compound; symmetry; method; result
Pr2(OP2)3; P-6, No. 174; ML-r²SCAN; r2SCAN-calculated ε_inf 7.53
SrTmF5; C2/c, No. 15; ML-r²SCAN; clamped-ion dielectric permittivity ε(∞) 2.33
RbNaCrSe2; P21/m, No. 11; ML-r²SCAN; r2SCAN-calculated ε_inf 4.71
La9GeTe2N9O6; P4/mmm, No. 123; ML-r²SCAN; clamped-ion dielectric permittivity ε(∞) 7.07
YLaO2(O2); Cm, No. 8; ML-r²SCAN; clamped-ion dielectric permittivity ε(∞) 4.03
Mn4CoF16; C2/c, No. 15; ML-r2SCAN+U and HSE06; clamped-ion dielectric permittivity ε(∞) 2.96
KCoO2; I-42d, No. 122; ML-HSE06; clamped-ion dielectric permittivity ε(∞) 4.17
MnSeO4·5H2O; P-1, No. 2; ML-HSE06; clamped-ion dielectric permittivity ε(∞) 2.40
In2Ga3O6N; R3, No. 146; ML-r²SCAN; r2SCAN-calculated ε_inf 4.36
Cd2SiO4; P-1; ML-r²SCAN; r2SCAN-calculated ε_inf 3.56
RbK4InCo4Ge5O20; P-4, No. 81; ML-HSE06; clamped-ion dielectric permittivity ε(∞) 2.90
Y7Ta3O18; P-1, No. 2; ML-r²SCAN; r2SCAN-calculated ε_inf 4.29
Ta2AlCu3WO14; Pbcn; ML-r²SCAN; clamped-ion dielectric permittivity ε(∞) 8.1
GaSbO4; Cmmm, No. 65; ML-HSE06; clamped-ion dielectric permittivity ε(∞) 3.90
BaTaVO6; P21, No. 4; ML-HSE06; clamped-ion dielectric permittivity ε(∞) 4.00
TlInTe2; I4/mcm; ML-r²SCAN; clamped-ion dielectric permittivity ε(∞) 11.1